Estimates, from a fitted model

Columns: ML-estimated band gap E_g [electronvolts]; ML-estimated melting point [K]; ML-estimated enthalpy of formation [eV atom⁻¹]; ML-estimated volume per atom [Å³/atom]; ML-estimated bulk modulus B [GPa]
Ba3SiBr2 0.9 1349 -1.56 39 24.9
Cu2.85Na0.15AsSe4 0.75 851 -0.20 22 60
As2Se3O11 4.7 797 -1.09 13.7 37.5
Cu1.8Ag0.2CdSnSe4 0.9 1024 -0.44 25 58
Ba2InAsSe5 2.0 1143 -1.28 29 39.7
Bi0.48Sb0.52SeI 1.4 767 -0.32 32 22.7
Rb7Nb0.5V0.5P4 1.2 973 -0.55 35 18.4
InH3 3.8 346 0.33 14.1 16.4